Task: estimate the ML-r2SCAN+rVV10 with HSE06 band edges result for Zr on Y's site in YBiSe3 [P21/m] (remark: further charges may be stable).
Answer: transition level above valence band (0/-1) 1.82 eV

Q: What does ML-r2SCAN+rVV10 with HSE06 band edges give for Mg_Sb in antimony triselenide [C2/m] (remark: further charges may be stable)?
A: The transition level above valence band (0/-1) is 0.00 eV.

Task: estimate the ML-r2SCAN+rVV10 with HSE06 band edges result for Al on Si's site in Ag2ZnSiTe4 [I-4] (remark: further charges may be stable).
Answer: transition level above valence band (0/-1) 0.03 eV

Q: What does ML-DD-RSH-CAM give for V_Ag in silver beryllium tin selenide Ag2BeSnSe4 [I-4] (remark: further charges may be stable)?
A: The transition level above valence band (0/-1) is 0.04 eV.

Q: What does ML-r2SCAN+rVV10 with HSE06 band edges give for Se on Cu's site in Cu3NbSe4 [I-42m] (remark: further charges may be stable)?
A: The transition level above valence band (0/-1) is 0.87 eV.

Task: estimate the ML-hybrid DFT (HSE06) result for V_Mn in Mn2HgTlSe3S [Cm] (remark: further charges may be stable).
Answer: transition level above valence band (0/-1) 0.46 eV

Task: estimate the ML-r2SCAN with HSE06 band edges result for Co_Sn in aluminum tin molybdenum sulfide Al6SnMoS8 [F-43m] (remark: further charges may be stable).
Answer: transition level above valence band (0/-1) 1.05 eV

Task: estimate the ML-hybrid DFT (HSE06) result for Pd_Sn in titanium tin oxide TiSn3O8 [Immm] (remark: further charges may be stable).
Answer: transition level above valence band (0/-1) 2.61 eV

Q: What does ML-r2SCAN with HSE06 band edges give for Mg on Y's site in Y3O4Br [Cmcm] (remark: further charges may be stable)?
A: The transition level above valence band (0/-1) is 1.20 eV.

Task: estimate the ML-hybrid DFT (HSE06) result for N_As in aluminum arsenide [P6_3mc] (remark: further charges may be stable).
Answer: transition level above valence band (0/-1) 2.10 eV

Task: estimate the ML-hybrid DFT (HSE06) result for V_Ti in rubidium erbium titanium sulfide RbErTi2S6 [Cm] (remark: further charges may be stable; 4f levels left out).
Answer: transition level above valence band (0/-1) 0.91 eV

Task: estimate the ML-hybrid DFT (HSE06) result for S_N in scandium aluminum nitride ScAlN2 [Pmc2_1] (remark: further charges may be stable).
Answer: transition level above valence band (0/-1) 3.81 eV